Compound; Method; Electron Schottky barrier [eV]
Os(0001)–scheelite-structured BaWO₄(001) interface; ML-r2SCAN+rVV10 with HSE06 band edges; 2.21
Pd(001)–rock salt-structured NaF(110) interface; ML-r2SCAN+rVV10 with HSE06 band edges; 4.05
CuAu(101)–BaO-terminated cubic perovskite-structured BaTiO₃(001) interface; ML-r2SCAN+rVV10 with HSE06 band edges; 2.41
Pb(001)–TiO₂(101) (anatase type) interface; ML-r2SCAN+rVV10 with HSE06 band edges; 0.18
Cr(110)–fluorite-structured CdF₂(111) interface; ML-r2SCAN+rVV10 with HSE06 band edges; 0.17
La(111)–BN(0001) (layered boron nitride type) interface; ML-r2SCAN+rVV10 with HSE06 band edges; 1.67
Ca(111) on CdF2(111) (fluorite structure); ML-r2SCAN+rVV10 with HSE06 band edges; -0.09
CuZn(110)–olivine-structured Mg₂SiO₄(100) interface; ML-r2SCAN+rVV10 with HSE06 band edges; 3.43
Cu(001)–fluorite-structured CeO₂(110) interface; ML-r2SCAN+rVV10 with HSE06 band edges; 0.91
Cu(111)–SnO2-terminated cubic perovskite-structured BaSnO₃(001) interface; ML-r2SCAN+rVV10 with HSE06 band edges; 0.03
Os(0001)–pseudobrookite-structured Ta₃N₅(110) interface; ML-r2SCAN+rVV10 with HSE06 band edges; 0.62
Pt(111)–fluorite-structured SrF₂(111) interface; ML-r2SCAN+rVV10 with HSE06 band edges; 4.73
TiN(001)–β-NaFeO2-structured LiGaO₂(100) interface; ML-r2SCAN+rVV10 with HSE06 band edges; 1.07
Pt(111)–orthorhombic perovskite-structured NaTaO₃(120) interface; ML-r2SCAN+rVV10 with HSE06 band edges; 1.06
CuPd(110)–rock salt-structured LiF(001) interface; ML-r2SCAN+rVV10 with HSE06 band edges; 6.39
Fe(110) on Sc2Si2O7(110) (thortveitite structure); ML-r2SCAN+rVV10 with HSE06 band edges; 1.82